Surrogate-model predictions

Na (110) [Im-3m] on Ti3InN (111) [Pm-3m] by surrogate r2SCAN+rVV10 → work of separation 1.24 J/m²
P63/mmc Ti2AlC(0001) on Pm-3m LuMg(100) by surrogate r2SCAN+rVV10 → work of separation 2.85 J/m²
R-3m Sb(0001) on Cmcm NiB(111) by surrogate r2SCAN+rVV10 → work of separation 1 J/m²
I4/m Ti5Se4(100) on Fm-3m CeO2(110) by surrogate r2SCAN+rVV10 (remark: this method failed a lab check: work of separation) → work of separation 1.3 J/m²
SrPd2 (100) [Fd-3m] on Rh (100) [Fm-3m] by surrogate r2SCAN+rVV10 → work of separation 3.49 J/m²
CdF2 (110) [Fm-3m] on Ga2AsP (001) [P-4m2] [zincblende (100)] by surrogate r2SCAN+rVV10 → work of separation 1.42 J/m²
Mo2C (010) [Pbcn] on ZrO2 (110) [Pca21] by surrogate r2SCAN+rVV10 (remark: this method failed a lab check: work of separation) → work of separation 2.57 J/m²
YScO3 (001) [Pnma] on InGaP2 (112) [P-4m2] [zincblende (110)] by surrogate r2SCAN+rVV10 → work of separation 1.52 J/m²
ScPt (110) [Pm-3m] on Nb2GaC (10-10) [P63/mmc] by surrogate r2SCAN+rVV10 → work of separation 2.58 J/m²
Fd-3m LaMg2(100) on Pm-3m Mg3NF3(100) by surrogate r2SCAN+rVV10 (remark: this method failed a lab check: work of separation) → work of separation 1.05 J/m²
WC (10-10) [P-6m2] on CuS (0001) [P63/mmc] by surrogate r2SCAN+rVV10 → work of separation 2.25 J/m²
Tl2PtCl6 (111) [Fm-3m] on SrF2 (111) [Fm-3m] by surrogate r2SCAN+rVV10 → work of separation 0.35 J/m²